Neural-network predictions for possibly hypothetical materials (not simulated directly):

| compound | space group | system | theory | remark | result |
|---|---|---|---|---|---|
| C11H12Br2V2OS | P-1 | - | ML-r2SCAN+rVV10 | - | valence-band hole effective mass 20.6 m₀ |
| amorphous hafnium aluminum lanthanum oxide (Al/(Hf+Al+La) = 0.33, La/(Hf+Al+La) = 0.07) | - | - | ML-r2SCAN+rVV10 | a learned potential made the glass | elastic modulus (E) 144 GPa |
| Ba₂Li₃AgTe₄ | P2₁/c | - | ML-r2SCAN+rVV10 | - | conduction-band effective mass 0.55 m₀ |
| Lu₁₂NbSn₃O₈ | Pmm2 | - | ML-r²SCAN | - | predicted energy band gap 0.00 eV |
| TlIn₅S₇ | P2₁/m | temperature: 300 | ML-r²SCAN | - | directionally averaged lattice thermal conductivity κl at room temperature for a monoisotopic composition (Peierls–Boltzmann equation, r2SCAN) 0.77 W/m·K |
| Al₂PI₃ | I-42d | at 300 K | ML-r2SCAN+rVV10 | - | κL (isotopically pure) 1.94 W/m·K |
| Y6Cr3Tc2Ir3 | P1 | - | ML-r²SCAN | - | E_f -0.39 eV atom⁻¹ |
| amorphous In-Sb-Bi-Se (27 at.% Sb, 18 at.% Bi and 11 at.% Se, balance In) | - | - | ML-r2SCAN+rVV10 | a learned potential made the glass | ρ 6.74 g/cm^3 |
| (1 0 0) TaTc₂O₆ surface | P4₂nm | from the bulk band edges | ML-r2SCAN+U | - | ionization energy 6.18 eV |
| amorphous As17Si24Sb9Te29Se21 | - | - | ML-r2SCAN+D3 | a learned potential made the glass | ΔE_form -0.06 eV atom⁻¹ |
| Te₂Au₂Ge | Immm | - | ML-r²SCAN | - | G-modulus 17.1 GPa |
| interface between Fe (110) and rock salt-type LiF (110) | - | - | ML-r2SCAN+rVV10 with HSE06 band edges | - | n-type Schottky barrier height 5.52 eV |